C2/m CuAl(001) on Amm2 BaTiO3(100) by ML-r2SCAN+rVV10 with HSE06 band edges (remark: this method failed a lab check) -> n-type Schottky barrier 0.2 eV
interface between Li (110) and anatase-structured TiO₂ (101) by ML-r2SCAN+rVV10 (remark: this method failed a lab check) -> work of separation 1.8 J/m²
Ni₂Be₂Ga (space group I4/mmm) by ML-r²SCAN -> shear modulus 69 GPa
F-43m ZnS(110) on Pnnm CrB4(001), fit 2 by ML-r2SCAN+rVV10 (remark: this method failed a lab check) -> work of separation 1.4 J/m²